A fitted model's guesses for possibly hypothetical materials.

CaNb deposited on amorphous ZrO2 | ML-DFT-r2SCAN (remark: a learned potential made the glass; this method failed a lab check) | effective gate work function φ_m,eff 3.54 eV
MoV deposited on amorphous HfO2 | ML-DFT-r2SCAN (remark: a learned potential made the glass; this method failed a lab check) | effective gate work function φ_m,eff 3.81 eV
largely disordered Al3Ir deposited on amorphous HfO2 | ML-DFT-r2SCAN (remark: a learned potential made the glass; this method failed a lab check) | effective gate work function φ_m,eff 3.49 eV
Ru3Bi deposited on amorphous Al2O3 | ML-DFT-r2SCAN (remark: a learned potential made the glass; this method failed a lab check) | effective gate work function φ_m,eff 4.30 eV
AuSi3 deposited on amorphous Al2O3 | ML-DFT-r2SCAN (remark: a learned potential made the glass; this method failed a lab check) | effective gate work function φ_m,eff 4.11 eV
CoSc deposited on amorphous SiO2 | ML-DFT-r2SCAN (remark: a learned potential made the glass; this method failed a lab check) | effective gate work function φ_m,eff 3.30 eV
crystalline IrNb deposited on amorphous ZrO2, with 4.5 interfacial O atoms per nm² | ML-DFT-r2SCAN (remark: a learned potential made the glass; this method failed a lab check) | effective gate work function φ_m,eff 4.30 eV
crystalline Ga deposited on amorphous HfO2, with 2 interfacial O atoms per nm² | ML-DFT-r2SCAN (remark: a learned potential made the glass; this method failed a lab check) | effective gate work function φ_m,eff 4.30 eV
Cr3Zr deposited on amorphous SiO2 | ML-DFT-r2SCAN (remark: a learned potential made the glass; this method failed a lab check) | effective gate work function φ_m,eff 3.73 eV
Ti3W deposited on amorphous SiO2 | ML-DFT-r2SCAN (remark: a learned potential made the glass; this method failed a lab check) | effective gate work function φ_m,eff 3.73 eV
Ir3Y on amorphous HfO2 with 2 O/nm² between them | ML-DFT-r2SCAN (remark: a learned potential made the glass; this method failed a lab check) | effective gate work function φ_m,eff 4.28 eV
Al3Sn deposited on amorphous HfO2 | ML-DFT-r2SCAN (remark: a learned potential made the glass; this method failed a lab check) | effective gate work function φ_m,eff 3.52 eV
crystalline VScN2 on amorphous ZrO2 | ML-DFT-r2SCAN (remark: a learned potential made the glass; this method failed a lab check) | effective gate work function φ_m,eff 3.72 eV
AlMo on amorphous HfSiO4 | ML-DFT-r2SCAN (remark: a learned potential made the glass; this method failed a lab check) | effective gate work function φ_m,eff 3.98 eV
crystalline Ti3IrC4 on amorphous ZrO2 | ML-DFT-r2SCAN (remark: a learned potential made the glass; this method failed a lab check) | effective gate work function φ_m,eff 4.44 eV
Lu3Mo deposited on amorphous ZrO2 | ML-DFT-r2SCAN (remark: a learned potential made the glass; this method failed a lab check) | effective gate work function φ_m,eff 3.57 eV
Tc3W deposited on amorphous Al2O3, with 2 interfacial O atoms per nm² | ML-DFT-r2SCAN (remark: a learned potential made the glass; this method failed a lab check) | effective gate work function φ_m,eff 4.40 eV
Sc3Ti deposited on amorphous HfSiO4 | ML-DFT-r2SCAN (remark: a learned potential made the glass; this method failed a lab check) | effective gate work function φ_m,eff 3.73 eV
largely disordered Au3Ir on amorphous HfO2 with 7 O/nm² between them | ML-DFT-r2SCAN (remark: a learned potential made the glass; this method failed a lab check) | effective gate work function φ_m,eff 6.40 eV
crystalline Hf3AlN4 deposited on amorphous Al2O3, with 7 interfacial O atoms per nm² | ML-DFT-r2SCAN (remark: a learned potential made the glass; this method failed a lab check) | effective gate work function φ_m,eff 4.35 eV
FeTa deposited on amorphous ZrO2 | ML-DFT-r2SCAN (remark: a learned potential made the glass; this method failed a lab check) | effective gate work function φ_m,eff 3.96 eV
Hf3Zr on amorphous Al2O3 with 7 O/nm² between them | ML-DFT-r2SCAN (remark: a learned potential made the glass; this method failed a lab check) | effective gate work function φ_m,eff 3.47 eV
MoSc deposited on amorphous ZrO2 | ML-DFT-r2SCAN (remark: a learned potential made the glass; this method failed a lab check) | effective gate work function φ_m,eff 3.61 eV
crystalline Ta3HfN4 deposited on amorphous ZrO2, with 2 interfacial O atoms per nm² | ML-DFT-r2SCAN (remark: a learned potential made the glass; this method failed a lab check) | effective gate work function φ_m,eff 4.16 eV